Estimates, from a fitted model

For each compound: ML-estimated phonon thermal conductivity [W/(m K)]; ML-estimated Debye temperature [K]; ML-estimated formation enthalpy per atom [eV/atom]; ML-estimated volume per atom [Å³]
EuSbS: 1.90, 217, -1.6, 27
ordered ZrSb$_{0.5}$As$_{0.5}$: 11.0, 331, -1.1, 22
Nb0.85Fe0.08Co0.92Sb: 3.48, 351, -0.34, 17.5
Mn2ZnSb2: 2.44, 230, -0.16, 23
MgSnAs$_2$: 8.7, 265, -0.37, 27
ZrCoAs: 13.2, 440, -0.9, 15.2
NaMgP: 2.90, 432, -0.77, 21
Cu$_{0.0095}$Ag$_{0.0005}$Bi$_2$TeSe$_2$: 0.81, 168, -0.26, 30
Al$_{0.53}$In$_{0.47}$CuTe$_2$: 4.29, 212, -0.40, 28
K$_2$FeCu$_2$Se$_4$: 1.24, 194, -0.71, 24
OsPdSb$_6$: 1.66, 220, -0.23, 24
ScRhAl$_2$: 7.7, 422, -0.9, 16.0
Ga$_2$Ni: 5.2, 341, -0.34, 14.8
Er4AlCd: 2.30, 207, -0.33, 26
RuAl$_3$: 4.46, 485, -0.53, 15.4
O$_{2.92}$Au$_{0.1332}$Ag$_{0.0148}$Sn$_{0.932}$: 3.76, 331, -1.1, 14.6
KGaTe$_2$: 1.00, 164, -0.8, 32
YbCo$_{0.84}$SbRh$_{0.16}$: 2.57, 237, -0.75, 20
ReNi$_2$Ge$_2$: 2.99, 308, -0.20, 13.3
Hf(Fe$_3$Ge$_2$)$_2$: 4.47, 367, -0.27, 13.3
Ni$_{0.15}$Zn$_{0.85}$CO$_3$: 2.92, 517, -1.6, 9.7
cobalt digermanide (CoGe$_2$): 4.03, 397, -0.14, 14.4
Li$_{2.64}$Na$_{0.36}$Sb: 1.91, 342, -0.69, 19.5
Ba3Mg3Ag3P5: 2.50, 299, -0.8, 24